Surrogate-model predictions for real and hypothetical materials (not first-principles results)

We ran ML-r2SCAN+rVV10 on CsSbH2Cl8 [P-1] and found that its effective mass of a hole (m*_h) is 6.1 mₑ. When Ge₁₁H₁₂O₆ [P6̄m2] is calculated with ML-r2SCAN+rVV10, the effective mass of a hole (m*_h) is 1.86 mₑ.